Estimated by a model fitted to DFT

When a Mo_Ca substitution paired with a Co interstitial in CaF2 in Fm-3m is calculated with ML-estimated HSE06, the binding energy when E_F lies at mid-gap is 0.09 eV. When Au on Si's site next to Au on Si's site in silicon is calculated with estimated HSE06 (remark: shallow levels aren't counted), the transition level above valence band (-1/-2) is 0.98 eV. When interstitial I diffusion in SiC in F-43m (3C, charge +1) is calculated with ML-r2SCAN, the long-range migration barrier is 1.73 eV. We ran ML-estimated HSE06 on Ca replacing a Si atom paired with a H atom at an interstitial site in ZrSiO4 in I41/amd (remark: shallow levels aren't counted) and found that its ε(-1/-3) above the valence band maximum is 5.68 eV. When interstitial Ti atoms in the +3 charge state in BeO in P63mc (wurtzite) is calculated with ML-estimated r2SCAN, the migration enthalpy is 1.73 eV. When interstitial Co next to interstitial H in cubic Y2O3 in Ia-3 is calculated with ML-predicted HSE06, the binding energy in the neutral charge state is 3.05 eV. We ran ML-predicted HSE06 on I replacing an O atom paired with Zr at a Hf site in HfO2 in Pca21 and found that its energy released by the reaction I_O(+1) + Zr_Hf(0) → I_O–Zr_Hf(+1) is 0.08 eV. We ran ML-HSE06 on an extra, interstitial Li atom beside a F interstitial in germanium and found that its binding energy for E_F pinned at mid-gap is 0.55 eV. We ran ML-HSE06 on gallium replacing a zinc atom paired with an extra, interstitial fluorine atom in wurtzite ZnO and found that its pair binding energy at total charge +1 is 0.06 eV. When a Cl interstitial paired with a Ni_i interstitial in diamond is calculated with surrogate HSE06 (remark: shallow levels aren't counted), the +1/0 transition level relative to the CBM (downward) is 2.72 eV. We ran ML-r2SCAN on F_i [+1] in Si2N2O in Cmc21 (orthorhombic) and found that its migration enthalpy is 1.26 eV. We ran surrogate HSE06 on one N atom in an interstitial position in the first coordination shell of W substituting for In in zinc-blende InP and found that its fixed-charge binding energy (q = +2) is 1.27 eV.